Estimated by a model fitted to DFT

crystal	symmetry	system	functional	remark	result
wurtzite GaN	P63mc	nearest-neighbor pair of a N_Ga substitution and Ca at a Ga site	estimated HSE06	shallow levels aren't counted	ε(0/-1) measured down from the conduction band edge 0.95 eV
alpha-Al2O3	R-3c	Hf atom occupying an Al site paired with an extra, interstitial Cu atom	ML-HSE06	shallow levels aren't counted	position of the +4/+3 level above the VBM 0.37 eV
cubic Y2O3	Ia-3	Mo atom occupying an Y site paired with an O atom at an interstitial site	ML-estimated HSE06	-	binding energy at E_F = mid-gap 1.29 eV
SiO2	-	Hf interstitial in charge state +1, α-quartz	surrogate r2SCAN	-	migration energy 0.88 eV
4H-SiC	P63mc	K on C's site next to Ta on Si's site	ML-HSE06	-	binding energy for K_C(-3) + Ta_Si(+1) → K_C–Ta_Si(-2) 2.46 eV
HfZrO4	Pc	complex of a single As atom replacing O and the Hf_i defect at nearest-neighbour separation, an ordered alloy	ML-HSE06	-	binding energy (positive if they attract) (As_O(-1) + Hf_i(+2) → As_O–Hf_i(+1)) 1.14 eV
ZrSiO4	I41/amd	copper in place of one zirconium atom paired with an extra, interstitial lithium atom	ML-predicted HSE06	-	complex binding energy with E_F at the valence band's top 0.48 eV
cubic BN	-	-1 state of interstitial Au atoms	ML-predicted r2SCAN	-	diffusion barrier 2.8 eV
monoclinic HfO2	-	W at a Hf site beside substitutional Br on the O sublattice	estimated HSE06	shallow levels aren't counted	position of the +2/+1 level above the VBM 3.08 eV
zinc-blende CdTe	F-43m	Na substituting for Cd beside Mn in place of one Cd atom	surrogate HSE06	-	binding energy with the Fermi level at the valence band's top 0.39 eV
rutile TiO2	-	Mn on Ti's site next to Mn on Ti's site	estimated HSE06	shallow levels aren't counted	+1/0 level relative to the VBM 0.73 eV
sphalerite (ZnS)	-	C on S's site next to Re on Zn's site	ML-predicted HSE06	-	binding energy (positive if they attract) (C_S(0) + Re_Zn(+2) → C_S–Re_Zn(+2)) 0.92 eV
β-Si3N4	-	first-neighbour pair formed by the P-on-Si substitution and substitutional Nb on the Si site	surrogate HSE06	shallow levels aren't counted	ε(-3/-4) − E_V 5.48 eV
rhombohedral perovskite LaAlO3	-	C at a site normally held by La and a vacancy left by a missing O atom side by side	ML-estimated HSE06	-	binding energy for E_F pinned at the valence band's top 0.08 eV
bulk 2H-WSe2	-	nearest-neighbour pair of a single Re atom replacing W and the Sn-on-W substitution	ML-predicted HSE06	-	binding energy of the pair in charge state -1 0.79 eV
zinc-blende AlAs	-	Ca occupying one Al site adjacent to the Cd-on-Al substitution	ML-predicted HSE06	shallow levels aren't counted	ε(0/-1) − E_V 0.34 eV
crystalline InGaZnO4, with Ga and Zn ordered in rows	-	1NN complex of one Re atom in place of a host In atom with Ti at a site normally held by Zn	estimated HSE06	-	binding energy (positive if they attract) (Re_In(0) + Ti_Zn(+2) → Re_In–Ti_Zn(+2)) 0.15 eV
rutile GeO2	-	vacant Ge site beside a Be_Ge substitution	surrogate HSE06	-	complex binding energy for total charge -1 1.21 eV
monoclinic ZrO2	P21/c	first-neighbour pair formed by interstitial Cu and one Cu atom in an interstitial position	ML-HSE06	-	binding energy with the Fermi level at the host's own trapped hole's level -1.09 eV
zinc-blende BAs	-	complex of manganese substituting for boron and a Si_As substitution	estimated HSE06	-	complex binding energy with E_F at the conduction band's bottom 0.01 eV
diamond cubic Si	Fd-3m	As on the Si site next to Ge substituting for Si	estimated HSE06	-	charge-conserving binding energy for As_Si(+1) + Ge_Si(0) → As_Si–Ge_Si(+1) -0.01 eV
2H-MoS2	P63/mmc	N_S substitutional defect next to a single K atom replacing Mo	surrogate HSE06	-	binding energy for K_Mo(0) + N_S(-1) → K_Mo–N_S(-1) 1.01 eV
zinc-blende GaAs	-	complex of an Ag atom occupying a Ga site and a H interstitial	ML-predicted HSE06	-	binding energy with the Fermi level at the valence band's top 0.67 eV
C	Fd-3m	nearest-neighbour pair of the H interstitial and Li at an interstitial site	ML-HSE06	shallow levels aren't counted	transition level above valence band (+1/0) 1.86 eV